Surrogate-model predictions

## rhombohedral ScCl3 (0001) covered by hexagonal LaCu2 (0001)
surrogate r2SCAN+rVV10 results
remark: this method failed a lab check: work of separation
W_sep: 0.6 J m⁻²

## Fm-3m Co2FeAl(110) on Pm-3m Ti3AlC(100)
surrogate r2SCAN+rVV10 results
W_sep: 3.85 J m⁻²

## trigonal SrZn2P2 (10-11) covered by cubic BaMoO3 (100)
surrogate r2SCAN+rVV10 results
remark: this method failed a lab check: work of separation
W_sep: 1.5 J m⁻²

## tetragonal Ag2BaGeS4 (001) covered by bcc Na (110)
surrogate r2SCAN+rVV10 results
remark: this method failed a lab check: work of separation
W_sep: 0.71 J m⁻²

## cubic Ca3SnO (110) covered by MAX-phase Zr2InN (10-10)
surrogate r2SCAN+rVV10 results
remark: this method failed a lab check: work of separation
W_sep: 0.89 J m⁻²

## L10 NbIr (110) covered by hexagonal Tc (10-10)
surrogate r2SCAN+rVV10 results
W_sep: 5.2 J m⁻²

## cubic Ge (110) covered by fcc Pt (110)
surrogate r2SCAN+rVV10 results
remark: this method failed a lab check: work of separation
W_sep: 4.07 J m⁻²

## cubic BAs (110) covered by tetragonal Co2B (101)
surrogate r2SCAN+rVV10 results
remark: this method failed a lab check: work of separation
W_sep: 2.71 J m⁻²

## Pd (001)–ZrN (110) interface
surrogate r2SCAN+rVV10 results
remark: this method has passed no lab check, and failed one on pairs that react
W_sep: 4.17 J m⁻²

## orthorhombic BaTiO3 (100) covered by hexagonal Zr5Al3C (10-10)
surrogate r2SCAN+rVV10 results
remark: this method failed a lab check: work of separation
W_sep: 2.42 J m⁻²

## cubic PdCu3 (100) covered by CsCl-type TbZn (110)
surrogate r2SCAN+rVV10 results
W_sep: 3.29 J m⁻²

## orthorhombic YGe3 (001) covered by cubic BaNbO3 (100)
surrogate r2SCAN+rVV10 results
W_sep: 1.58 J m⁻²